Approximate values from a learned model for known or invented materials

With ML-r²SCAN, quasi-harmonic to first order, we obtain for TiBi (space group Fm-3m) a r²SCAN orientation-averaged coefficient of linear thermal expansion at 300 K of 11.6 ×10⁻⁶ K⁻¹.